Compound	Symmetry	Functional	Result
CaCoSi3	I4mm, tetragonal	ML-r²SCAN, quasi-harmonic to first order	average linear CTE at 300 K (r2SCAN) 11.4 ppm/°C
BaCo2O2	I41/amd, tetragonal	ML-r2SCAN	mean linear CTE at 300 K 8.3 ppm/°C
TiC	Fm-3m	ML-r2SCAN	mean linear CTE at 300 K 6.0 ppm/°C
Ge4Mn4YZr	P4/mmm, tetragonal	ML-r²SCAN, quasi-harmonic to first order	average linear CTE at 300 K (r2SCAN) 12.5 ppm/°C
Fe3Ga2V3	Ia-3d, cubic	ML-r²SCAN, quasi-harmonic to first order	average linear CTE at 300 K (r2SCAN) 11.1 ppm/°C
Be2Cu6Ge3Se4Te8Zn	I-42m, tetragonal	ML-r2SCAN	mean linear CTE at 300 K 9.7 ppm/°C
C2Ga2Hf3Ta	P3m1, trigonal	ML-r²SCAN, quasi-harmonic to first order	average linear CTE at 300 K (r2SCAN) 6.9 ppm/°C
CoGaTa	P-62m, hexagonal	ML-r²SCAN, quasi-harmonic to first order	average linear CTE at 300 K (r2SCAN) 8.1 ppm/°C
Na2ZrO3 (sodium zirconium oxide)	C2/c, monoclinic	ML-r²SCAN, quasi-harmonic to first order	average linear CTE at 300 K (r2SCAN) 15.4 ppm/°C
CrFe6NiO28Sr8Ta2	Pm-3m, cubic	ML-r²SCAN, quasi-harmonic to first order	average linear CTE at 300 K (r2SCAN) 12.3 ppm/°C
AlGaO6Te	P63/mcm, hexagonal	ML-r²SCAN, quasi-harmonic to first order	average linear CTE at 300 K (r2SCAN) 5.4 ppm/°C
Fr2Ba2VS2O11	I4/mmm	ML-r²SCAN, quasi-harmonic to first order	average linear CTE at 300 K (r2SCAN) 18.3 ppm/°C